Estimates for ideal, clean interfaces

We ran ML-estimated r²SCAN+rVV10 on a Be(0001)/SrMoO₃(110) stack (remark: this method has passed no lab check, and failed one on pairs that react) and found that its reversible work per unit area to separate the interface into two free surfaces is 2.15 J m-2.
We ran ML-estimated r²SCAN+rVV10 on the Nb₄N₅(100)/Pt₂Ge₃(100) interface and found that its work per unit area to separate the interface into two free surfaces is 1.99 J m-2.
We ran ML-estimated r²SCAN+rVV10 on the Mo(110)/TlSbTe₂(0001) interface (remark: this method failed a lab check: work of separation) and found that its work per unit area to separate the interface into two free surfaces is 0.87 J m-2.
We ran ML-estimated r²SCAN+rVV10 on the ScSi(010)/LiBr(100) interface (remark: this method failed a lab check: work of separation) and found that its work per unit area to separate the interface into two free surfaces is 0.47 J m-2.
We ran ML-estimated r²SCAN+rVV10 on the ErSb(100)/CaTi₂O₄(010) interface and found that its work per unit area to separate the interface into two free surfaces is 1.49 J m-2.
We ran ML-estimated r²SCAN+rVV10 on the BaTe₃(100)/Y₆WO₁₂(11-20) interface and found that its work per unit area to separate the interface into two free surfaces is 0.41 J m-2.
When the MgSiN₂(100)/KBr(100) interface is calculated with ML-estimated r²SCAN+rVV10, the work per unit area to separate the interface into two free surfaces is 0.41 J m-2.
We ran ML-estimated r²SCAN+rVV10 on the LaSe(100)/Re(10-10) interface and found that its work per unit area to separate the interface into two free surfaces is 2.67 J m-2.
When the K(100)/SrMg₂As₂(0001) interface is calculated with ML-estimated r²SCAN+rVV10 (remark: this method failed a lab check: work of separation), the work per unit area to separate the interface into two free surfaces is 0.35 J m-2.
We ran ML-estimated r²SCAN+rVV10 on the LaMg₃(100)/β-W(100) interface and found that its work per unit area to separate the interface into two free surfaces is 3.57 J m-2.
We ran ML-estimated r²SCAN+rVV10 on the PdHg(110)/CaZn₂As₂(10-11) interface (remark: this method failed a lab check: work of separation) and found that its work per unit area to separate the interface into two free surfaces is 0.96 J m-2.
We ran ML-estimated r²SCAN+rVV10 on I4/mcm Ir3Si(001) on Fm-3m ZrB12(100) and found that its work per unit area to separate the interface into two free surfaces is 5.28 J m-2.
We ran ML-estimated r²SCAN+rVV10 on the NbSe₂(0001)/ThRh₃(100) interface and found that its work per unit area to separate the interface into two free surfaces is 2.45 J m-2.
We ran ML-estimated r²SCAN+rVV10 on the Ti₆O(10-10)/SmRh(100) interface and found that its work per unit area to separate the interface into two free surfaces is 4.85 J m-2.
When the Co₂FeSi(111)/Co₂FeAl(110) interface is calculated with ML-estimated r²SCAN+rVV10, the work per unit area to separate the interface into two free surfaces is 4.52 J m-2.
When the LiPd(10-10)/Cu₃Sn(021) interface is calculated with ML-estimated r²SCAN+rVV10, the work per unit area to separate the interface into two free surfaces is 2.99 J m-2.
We ran ML-estimated r²SCAN+rVV10 on Pmmn Cu3Sn(100) on P63/mmc Mg(10-10) and found that its work per unit area to separate the interface into two free surfaces is 1.68 J m-2.
When the NdTe(100)/cubic C(110) interface is calculated with ML-estimated r²SCAN+rVV10 (remark: this method failed a lab check: work of separation), the work per unit area to separate the interface into two free surfaces is 2.31 J m-2.
We ran ML-estimated r²SCAN+rVV10 on the TaS₃(10-1)/Pt₂Si₃(0001) interface and found that its work per unit area to separate the interface into two free surfaces is 0.83 J m-2.
We ran ML-estimated r²SCAN+rVV10 on Pnma ZrPtGe(100) on I4/mcm Co2B(101) and found that its work per unit area to separate the interface into two free surfaces is 4.45 J m-2.
We ran ML-estimated r²SCAN+rVV10 on an In(101)/α-silicon nitride-structured Si₃N₄(10−10) stack (remark: this method failed its lab check) and found that its reversible work per unit area to separate the interface into two free surfaces is 1.52 J m-2.
We ran ML-estimated r²SCAN+rVV10 on the tetragonal MoO₂(100)/LaCu₂(0001) interface and found that its work per unit area to separate the interface into two free surfaces is 2.54 J m-2.
When the PtSe₂(0001)/hexagonal ZnS(0001)A interface is calculated with ML-estimated r²SCAN+rVV10 (remark: this method failed a lab check: work of separation), the work per unit area to separate the interface into two free surfaces is 0.26 J m-2.
We ran ML-estimated r²SCAN+rVV10 on Fm-3m GeTe(100) on P4/nmm LaOCl(001) and found that its work per unit area to separate the interface into two free surfaces is 0.44 J m-2.
When a CuAu(101)/KMgF₃(110) stack is calculated with ML-estimated r²SCAN+rVV10 (remark: this method failed a lab check: a work of adhesion's change between two substrates), the reversible work per unit area to separate the interface into two free surfaces is 0.47 J m-2.
We ran ML-estimated r²SCAN+rVV10 on the HfTe₃(001)/Sr₃GeO(100) interface (remark: this method failed a lab check: work of separation) and found that its work per unit area to separate the interface into two free surfaces is 1.16 J m-2.
When Fd-3m ZrW2(111) on P-3c1 Mg4Ta2O9(0001) is calculated with ML-estimated r²SCAN+rVV10 (remark: this method failed a lab check: work of separation), the work per unit area to separate the interface into two free surfaces is 2.5 J m-2.
When P-4m2 Ga2AsP(001) [zincblende (100)] on R-3 La4Ti3O12(10-14) is calculated with ML-estimated r²SCAN+rVV10, the work per unit area to separate the interface into two free surfaces is 1.35 J m-2.
We ran ML-estimated r²SCAN+rVV10 on P213 CoSi(111) on Pm-3m RbHgF3(100) (remark: this method failed a lab check: work of separation) and found that its work per unit area to separate the interface into two free surfaces is 2.58 J m-2.
We ran ML-estimated r²SCAN+rVV10 on the BP(100)/Ag₂SiS₃(001) interface and found that its work per unit area to separate the interface into two free surfaces is 1.95 J m-2.
We ran ML-estimated r²SCAN+rVV10 on P63/mcm Y5Si3(10-10) on Fm-3m YN(100) (remark: this method failed a lab check: work of separation) and found that its work per unit area to separate the interface into two free surfaces is 1.56 J m-2.
When the VP(10-10)/InGaZnO₄(11-20) interface is calculated with ML-estimated r²SCAN+rVV10 (remark: this method failed a lab check: work of separation), the work per unit area to separate the interface into two free surfaces is 1.26 J m-2.